Machine-learning estimates for materials that may not exist (not first-principles results).

* Na in Pd at 800 K: ML-r²SCAN GB segregation free energy -0.2 eV
* Zr in Al at 650 K: ML-r²SCAN GB segregation free energy -0.4 eV